Formula & Symmetry & Functional & Bulk modulus B [GPa] \\
\hline
Al(SeO$_3$)Cl & P6$_3$cm & ML-DFT (r2SCAN) & 47.4 \\
Mn$_2$PdF$_6$ & Cmce & ML-DFT (r2SCAN) & 89 \\
Li$_2$Nd$_2$W$_3$TeO$_{16}$ & P2 & ML-DFT (r2SCAN) & 102 \\
KGdAt$_4$ & P2/c & ML-DFT (r2SCAN) & 10.6 \\
Hg$_5$MnPt$_6$ & Immm & ML-DFT (r2SCAN) & 156 \\
Zr$_5$MnAl$_3$CrGe$_4$ & P4/mbm & ML-DFT (r2SCAN) & 119 \\
C$_{12}$H$_{12}$CoS & C2 & ML-r2SCAN+rVV10 & 12.5 \\
Al$_2$Cr$_2$BW$_6$C$_8$ & Pmmm & ML-DFT-PBEsol & 315 \\
SbZn$_2$ScO$_6$ & R3 & ML-DFT (r2SCAN) & 184 \\
CoPtGa$_2$O$_6$ & R$\bar{3}$m & ML-r2SCAN+U & 202 \\
Ba$_2$CaSe$_3$ & P$\bar{3}$m1 & ML-DFT (r2SCAN) & 42.1 \\
Ca6Ti3Ta5O14 & R-3m & ML-DFT (r2SCAN) & 182 \\
lutetium pyrogermanate & P2$_1$/c & ML-DFT (r2SCAN) & 135 \\
Sc$_2$ON & P6$_3$/mmc & ML-DFT (r2SCAN) & 196 \\
Sc$_8$Sn & P$\bar{3}$m1 & ML-DFT-PBEsol & 61 \\
BaAl$_2$Fe$_2$B$_4$ & P$\bar{4}$ & ML-DFT (r2SCAN) & 116 \\